Task: estimate the ML-r²SCAN, from the Fermi surface result for Co2GaW (Fm-3m).
Answer: average plasma frequency ωp 3.8 eV

Task: estimate the ML-r²SCAN result for the (103) surface plane of MgN3Zr2 (Immm).
Answer: WF 2.1 eV

Q: What does ML-r²SCAN give for Ag2Cd2Te3 (R-3m)?
A: The enthalpy of formation is -0.2 eV/atom.

Q: What does ML-r²SCAN give for Ba and Al on each other's sites in BaCaAl4 (P-3m1) (charge: 0)?
A: The E_f (close antisite pair) is 2.9 eV.

Q: What does ML-r²SCAN+rVV10 give for amorphous In42Au35Ge23 oxide (remark: a learned potential made the glass)?
A: The modulus of elasticity is 79 GPa.

Q: What does ML-r²SCAN give for BaMg2 (P63/mmc)?
A: The bulk modulus K is 22 GPa.

Q: What does ML-r²SCAN with HSE06 band edges give for a vacancy on the Si sublattice (VSi) in As8Ga6SiZn (F-43m) (under the most favorable growth conditions for the defect) (remark: further charges may be stable)?
A: The formation energy with the Fermi level at midgap is 2.2 eV.

Task: estimate the ML-r²SCAN result for Ni12In3Ga (P4/mmm).
Answer: G-modulus 73 GPa

Task: estimate the ML-RPBE result for the (001) surface plane of Ge2Pt3Zn2 (I4mm).
Answer: O adsorption energy (RPBE) 0.7 eV

Q: What does ML-r²SCAN give for a TaCr2/CdZnTe2(110) Schottky contact?
A: The interface energy E_int is 1.3 J/m^2.

Task: estimate the ML-r²SCAN result for amorphous germanium-silicon-selenium (34 at.% Ge, 27 at.% Si and 39 at.% Se) (remark: a learned potential made the glass).
Answer: DC dielectric constant 14

Q: What does ML-r²SCAN+rVV10 give for IrO2(110)/ML PdSe2?
A: The ideal work of separation (unrelaxed) is 1.1 J/m^2.

Q: What does ML-r²SCAN give for Ti3Cd on top of a-HfSiO4 (remark: a learned potential made the glass; this method failed a lab check)?
A: The effective workfunction Φ_eff is 3.9 eV.

Task: estimate the ML-r²SCAN with HSE06 band edges result for Te on Li's site in LiGaTe2 (I-42d) (remark: further charges may be stable).
Answer: (1+/0) level relative to the valence band maximum 1.0 eV

Q: What does ML-RPBE give for the (10-10) surface plane of Cu2LaZn (P63/mmc)?
A: The H2O adsorption energy (RPBE) is -0.5 eV.

Q: What does ML-r²SCAN+rVV10 with HSE06 band edges give for Pt(100) deposited on BaSe(100) (remark: this method failed a lab check)?
A: The Schottky barrier Φn is 0.8 eV.